Rb2LaP2S7 in P21/c was studied in ML-r2SCAN+rVV10, where its predicted minimum direct band gap equals 2.8 eV.
Within ML-HSE06, Li2MgSiSe4 in Pmn21 is found to have a predicted minimum direct band gap of 3.7 eV.
HgSe2Sn4 in C2 was studied in ML-HSE06, where its predicted minimum direct band gap equals 0.7 eV.
Within ML-r2SCAN, CrPS in Pca21 is found to have a predicted minimum direct band gap of 1.6 eV.
Within ML-GW (G0W0@r2SCAN), SrYAgSe3 in Cmcm is found to have a predicted minimum direct band gap of 2.8 eV.
Within ML-HSE06, Cs2MgZn2Si2H10 in C2/c is found to have a predicted minimum direct band gap of 3.4 eV.
K5Mo5Br2Cl3O30 in P21/c was studied in ML-HSE06, where its predicted minimum direct band gap equals 4.1 eV.
Within ML-HSE06, Ca5VP4 in R-3m is found to have a predicted minimum direct band gap of 1.5 eV.